BaInLaO₆Sn (F4̄3m, No. 216)
functional: an ML model of a calculation of effective masses (r2SCAN on HSE06's structure, without spin-orbit coupling)
average effective mass of holes: 1.7 m_0